crystal & symmetry & case & theory & remark & result \\
\hline
Zr2ZnP & Amm2 & - & ML-r2SCAN meta-GGA & - & ΔH_f -0.99 eV atom⁻¹ \\
Ta & Im-3m & Zn at infinite dilution & ML-r2SCAN meta-GGA & - & enthalpy of solution from the pure element 0.28 eV \\
Ta4Ir5P5 & I-4 & - & ML-r2SCAN meta-GGA & - & CBM effective mass 0.59 mₑ \\
C16H22NiN4O10 & P-1 & - & ML-r2SCAN+rVV10 & - & ΔH_f -0.50 eV atom⁻¹ \\
crystalline SiNbN2 on an a-ZrO2 substrate, with 7 O/nm² at the interface & - & - & ML-r2SCAN meta-GGA & a learned potential made the glass; this method failed a lab check & effective metal work function 4.66 eV \\
Sc5Pd4Rh & P4/mmm & one rhodium and one palladium atom with their lattice sites swapped, charge: 0 & ML-r2SCAN meta-GGA & - & formation energy of a pair of neighbouring anti-site defects -0.02 eV \\
La15Be22Si3Sn6W & Pbam & - & ML-HSE06 hybrid DFT & - & predicted VBM–CBM gap 0.00 eV \\
P42/mnm GeO2(100) on P4mm BaTiO3(110) & - & - & ML-r2SCAN+rVV10 & this method failed a lab check & work of separation 1.35 J/m2 \\
Be4Ag6Ge3Te13 & Pca21 & Ge vacancy, in the growth that favours it most & ML-r2SCAN with HSE06 band edges & further charges may be stable & ΔH_f (E_F = E_VBM + E_g/2) 1.49 eV \\
Ho2Pd4GaGe3 & P-4m2 & - & ML-r2SCAN meta-GGA & - & unscreened plasma frequency 4.95 eV \\
Ag7Au11Mn2 & P-3m1 & - & ML-r2SCAN meta-GGA & - & incompressibility 126 GPa \\
Sc2ZnIn2Ag & P4/mcc & - & ML-r2SCAN meta-GGA & - & predicted VBM–CBM gap 0.00 eV \\
a-W0.4Ca0.36B0.24O1.92 & - & - & ML-r2SCAN+rVV10 & a learned potential made the glass & Young's modulus (Y) 45.4 GPa \\
HfB2(10-11) [P6/mmm] deposited on GaF3(11-20) [R-3c], lattice match 2 & - & - & ML-r2SCAN+rVV10 & this method failed a lab check & work of separation 1.65 J/m2 \\
Bi2O(PO4) & C2/c & - & ML-r2SCAN meta-GGA & - & CBM effective mass 0.92 mₑ \\
amorphous hafnium lutetium oxynitride (Hf0.88Lu0.12O1.116N0.55) & - & - & ML-r2SCAN+rVV10 & a learned potential made the glass & mass density 9.91 g cm⁻³ \\